Surrogate-model predictions

{"formula": "HfO2", "sg": "Pca21", "case": "first-neighbour pair formed by Ca occupying one Hf site and the N_O substitutional defect", "xc": "ML-HSE06", "remark": "shallow levels aren't counted", "+2/+1 thermodynamic level below the CBM [eV]": 4.57}
{"formula": "wurtzite AlN", "case": "complex of O at a N site and a K interstitial", "xc": "surrogate HSE06", "remark": "shallow levels aren't counted", "transition level below conduction band (+2/0) [eV]": 1.45}
{"formula": "4H-SiC", "case": "O on C's site next to Ru on Si's site", "xc": "ML-HSE06", "remark": "shallow levels aren't counted", "E_C − ε(+3/+2) [eV]": 3.03}
{"formula": "wurtzite BeO", "case": "complex of Sb substituting for Be and a vacancy left by a missing O atom at nearest-neighbour separation", "xc": "ML-HSE06", "remark": "shallow levels aren't counted", "depth of the +3/+2 level below the CBM [eV]": 6.69}
{"formula": "ZrSiO4", "sg": "I41/amd", "case": "Li_i interstitial beside manganese replacing a zirconium atom", "xc": "surrogate HSE06", "remark": "shallow levels aren't counted", "CBM-referenced depth of ε(+2/+1) [eV]": 5.84}
{"formula": "β-Si3N4", "sg": "P63/m", "case": "Sc on Si's site next to interstitial Mn", "xc": "ML-estimated HSE06", "remark": "shallow levels aren't counted", "+2/+1 transition level relative to the CBM (downward) [eV]": 4.96}